Throughout this document, values are a machine-learned model's estimates of what the named functional would produce, not calculations or measurements. Some random noise has been added.

ML-predicted HSE06 puts the binding energy (cost of moving the two defects far apart, all species neutral) for a defect pair in cuprite Cu2O with interstitial Zr next to substitutional P on the O site at about 1.4 eV.
Based on ML-predicted HSE06, the pair binding strength (energy by which the neutral pair lies below its separate neutral constituents) for the Sb_As substitutional defect and one Bi atom in place of a host As atom side by side in zinc-blende BAs is estimated at 0.12 eV.
Evaluating the pair binding strength (energy by which the neutral pair lies below its separate neutral constituents) for the 1NN complex of interstitial Hf with the H-on-O substitution in monoclinic HfO2 with ML-predicted HSE06 gives 1.2 eV.
[ML-predicted HSE06] The neutral-state binding energy for diamond containing a substitutional As atom and O occupying one C site as nearest neighbours is about 1.5 eV.
ML-predicted HSE06 puts the binding energy (neutral pair relative to its separate neutral parts, positive if bound) for the 1NN complex of S at an interstitial site with C on the Al sublattice in AlAs (F-43m) at 1.8 eV.
For a single Fe adatom directly beside an extra Pd atom on the monolayer in monolayer MoS2, ML-predicted HSE06 gives the neutral complex binding energy as 1.8 eV.
Q: What is the ML-predicted HSE06 defect-pair binding energy (all species neutral, positive for attraction) for a pair of adjacent defects in C comprising an interstitial vanadium atom and one Zr atom in place of a host C atom? A: 3.21 eV.
Within the ML-predicted HSE06 approximation, the pair dissociation energy (energy needed to split the neutral pair into isolated neutral defects) for P on the O sublattice as a nearest neighbour of P at a site normally held by Hf in monoclinic HfO2 takes the value 5.2 eV.
The defect-pair binding energy (all species neutral, positive for attraction) for Mg at a site normally held by Ga and Bi at a site normally held by Ga on neighbouring sites in GaAs (F-43m), according to ML-predicted HSE06, is about 1.63 eV.
What does ML-predicted HSE06 give for the defect-pair binding energy (all species neutral, positive for attraction) of the Te-on-O substitution adjacent to a single Li atom replacing Ce in fluorite CeO2? 4.64 eV.
Going by ML-predicted HSE06, the binding energy (cost of moving the two defects far apart, all species neutral) for the nearest-neighbour pair of H at an interstitial site and one O atom in place of a host N atom in wurtzite GaN should be about 1.4 eV.
Modelling a defect pair in cuprite Cu2O with the Te_O substitutional defect next to one Zn atom in an interstitial position (remark: all defects neutral) with ML-predicted HSE06, one finds that the binding energy is 0.7 eV.
For the first-neighbour pair formed by substitutional C on the Se site and the Ag_i defect in ZnSe (F-43m) (remark: all defects neutral), the defect-defect binding energy expected from ML-predicted HSE06 is 2.6 eV.
Checked the ML-predicted HSE06 pair stabilization energy (energy saved by combining two neutral defects into a neutral complex) for Sb on the O sublattice with N occupying one O site as its nearest neighbour in β-Ga2O3 and got about 1.2 eV.
Checked the ML-predicted HSE06 binding energy (neutral pair relative to its separate neutral parts, positive if bound) for a defect pair in AlAs with the Ni_Al substitutional defect next to the V_Al defect and got 0.14 eV.
The pair dissociation energy (energy needed to split the neutral pair into isolated neutral defects) for an extra Co atom between lattice sites and Te at a site normally held by O on neighbouring sites in fluorite CeO2, according to ML-predicted HSE06, is 0.3 eV.
